formula; space group; system; method; formation energy [eV]
W-Mo compound W₃Mo; Fm-3m; point defect V(W)⁰, W-rich limit; ML-r2SCAN; 3.31